formula; symmetry; theory; predicted bandgap [eV]
orthorhombic TaBa3P3O; Pnma, orthorhombic; ML-DD-r2SCANH with spin-orbit coupling; 2.08
tetragonal Au2SnCl8; I422, tetragonal; ML-HSE06; 2.09
monoclinic Al17MgCa2As16P3; C2/m, monoclinic; ML-HSE06; 1.54
orthorhombic In2MgSe2S2; Imma, orthorhombic; ML-DD-r2SCANH with spin-orbit coupling; 1.68
trigonal GaCu2Y3; P-3m1, trigonal; ML-HSE06; 0.00
Ba3Te2F2; C2/m; ML-HSE06; 2.65
monoclinic Lu8Na4K3Cs9Te24; C2/m, monoclinic; ML-HSE06; 0.95
orthorhombic ZrCaAs2; C222_1, orthorhombic; ML-HSE06; 0.00
monoclinic Ar2SnTe4Pb3; Pm, monoclinic; ML-HSE06; 0.84
triclinic Mn14Si2C9; P1, triclinic; ML-HSE06; 0.00
tetragonal Zr4Sr3BaO12; I4mm, tetragonal; ML-HSE06; 4.90
orthorhombic Rh2BiCoO6; Cmmm, orthorhombic; ML-HSE06; 0.00
RbPtH4; P-1; ML-HSE06; 3.07
TiTeO4; Pbcn; ML-HSE06; 3.39
rhombohedral GaTlS3; R-3m, rhombohedral; ML-HSE06+D3; 1.04
RbLuMo2O8; P-3m1; ML-HSE06; 5.55